| crystal | symmetry | case | theory | remark | result |
|---|---|---|---|---|---|
| WO₂Cl₂ | Cmcm, No. 63 | for T = 300 K | ML-r2SCAN+rVV10 | - | lattice thermal conductivity without isotope scattering 5.2 W m⁻¹ K⁻¹ |
| MnCu₁₀NiPt₄ | Pbam, No. 55 | - | ML-r2SCAN meta-GGA | - | plasma frequency 4.47 eV |
| cubic BP(111)A on orthorhombic Rh₂O₃(100) | - | - | ML-r2SCAN+rVV10 with HSE06 band edges | - | VBO (BP relative to Rh₂O₃) 1.00 eV |
| Ba₃V₇Zn₇Hg₄Au | Cm, No. 8 | - | ML-r2SCAN meta-GGA | - | resistivity ρ at 300 K 150 micro-ohm cm |
| Sr₄Ca₂Mg₃W₃O₁₈ | P1̄, No. 2 | - | ML-HSE06 hybrid DFT | - | electronic part of the relative permittivity (εel) 3.86 |
| Al3In2Te2S3 | F222 | (100) surface | ML-r2SCAN meta-GGA | - | work function 4.60 eV |
| Lu₃PO₇ | Pnma, No. 62 | - | ML-r2SCAN meta-GGA | - | hole mass 3.06 m0 |
| 3C-Ag | - | single manganese impurity atom | ML-r2SCAN meta-GGA | - | solution energy relative to the elemental solute 0.21 eV |
| trirutile MgSb₂O₆(001) on orthorhombic Li₂PdO₂(001) | - | - | ML-r2SCAN+rVV10 with HSE06 band edges | - | VBO (MgSb₂O₆ relative to Li₂PdO₂) -1.16 eV |
| a-Bi-Mg-O (cation ratio Bi:Mg = 66:34) | - | - | ML-r2SCAN+rVV10 | a learned potential made the glass | density ρ 7.27 g/cm³ |
| Y5Mg5Hg2Au3O15 | P1 | - | ML-r2SCAN meta-GGA | - | electron effective mass 0.83 m0 |
| stack with a mixed oxide of tantalum (50%) and niobium (50%) between amorphous SiO₂ and amorphous HfO₂ at a coverage of 3.6×10¹⁴ cations/cm² | - | - | ML-r2SCAN meta-GGA | a learned potential made the glass; this method failed a lab check; the HfO2 is largely crystalline | threshold voltage shift -0.222 V |
| (131)-oriented Ho₂BeAl₂B₇ surface | Amm2, No. 38 | - | ML-r2SCAN meta-GGA | - | surface energy σ 2.01 J/m^2 |
| Nb₄CTe₅ | C2/m, No. 12 | neutral V_Te, Te-rich chemical potentials | ML-r2SCAN meta-GGA | - | defect formation enthalpy ΔHf 2.05 eV |
| ordered In₀.₅Ga₀.₅Te | C2/c, No. 15 | - | ML-r2SCAN+rVV10 | - | modulus of rigidity (G) 12.7 GPa |
| Ti2Nb5Mo2Au | Cccm | - | ML-r2SCAN meta-GGA | - | predicted bandgap energy 0.00 eV |
| BaPd₃Hf₄O₁₂ | Im3̄, No. 204 | - | ML-r2SCAN meta-GGA | - | ε∞ (r2SCAN) 6.05 |
| WSi₂N₄ monolayer/NbC(100) | - | - | ML-r2SCAN+rVV10 with HSE06 band edges | this method failed a lab check | n-type barrier height 0.48 eV |
| Os(0001) bonded to baryte-structured BaSO₄(001) | - | - | ML-r2SCAN+rVV10 | this method failed a lab check | W_sep 0.58 J/m^2 |
| In0.5625Ga0.4375As0.3125P0.6875/Al0.75Ga0.25Sb on ZnS(110) | - | - | ML-HSE06 with spin–orbit coupling | this method failed a lab check | CBO (Al₀.₇₅Ga₀.₂₅Sb relative to In₀.₅₆₂₅Ga₀.₄₃₇₅As₀.₃₁₂₅P₀.₆₈₇₅) -0.24 eV |
| CaYbH2Cl2 | P4mm | - | ML-r2SCAN meta-GGA | - | predicted bandgap energy 0.58 eV |
| amorphous Ba0.7Ta0.3O1.45 on 4H-SiC | - | - | ML-r2SCAN with hybrid band edges | a learned potential made the glass; this method failed a lab check | CBO (Ba₀.₇Ta₀.₃O₁.₄₅ relative to 4H-SiC) 0.01 eV |
| cubic LaZn(100)/tetragonal BiOI(001) stack | - | - | ML-r2SCAN+rVV10 with HSE06 band edges | this method failed a lab check | n-type barrier height -0.58 eV |
| PbTi0.25Ge0.75O3/KTaO3 on GdScO3(001) | - | - | an ML model of a dielectric-dependent hybrid with spin–orbit coupling | this method failed a lab check | VBO (PbTi₀.₂₅Ge₀.₇₅O₃ relative to KTaO₃) 0.96 eV |